Surrogate-model predictions

According to ML-r2SCAN, Ag_Ni + V_Ni complex in NiSi2 (fluorite-type) has a migration energy of 3.46 eV. According to ML-estimated HSE06, a complex of Be substituting for Al and substitutional Si on the Al sublattice in α-Al2O3 has a E_B (neutral) of 7.13 eV. At the estimated HSE06 level, the first-neighbour pair formed by a single H interstitial and Sc occupying one Si site in 4H-SiC (remark: shallow levels aren't counted) shows a position of the 0/-2 level above the VBM of 2.62 eV. At the surrogate HSE06 level, the nearest-neighbour configuration of a single Nb atom replacing Hf and the Al_Hf substitutional defect in HfO2 in Pca21 (remark: shallow levels aren't counted) shows a ε(-1/-2) referenced to the valence band edge of 4.69 eV.